Surrogate-model predictions

[estimated HSE06] zinc-blende SiGe, B on Si's site next to I on Si's site, an ordered alloy: binding energy (positive if they attract) (B_Si(-1) + I_Si(+3) → B_Si–I_Si(+2)) = 0.79 eV